formula, symmetry, system, theory, result
Fe4BP2 (213), I4/mcm, -, an ML model of the study of adsorption in HSE06+D4 (starting from r2SCAN's structures), energy change on hydrogen adsorption using the HSE06 hybrid functional with Grimme's D4 dispersion -0.56 eV
Be4Te3Se (114), P-4m2, -, an ML model of the study of adsorption in HSE06 (starting from r2SCAN's structures), OH adsorption energy (HSE06) 0.31 eV
Zr2InB2 (11-1), C2/m, -, ML-RPBE, adsorption energy of atomic oxygen at the GGA-RPBE level -2.03 eV
InAu2, Pna21, (110) surface, an ML model of the study of adsorption in HSE06 (starting from r2SCAN's structures), H2O adsorption energy (HSE06) -0.29 eV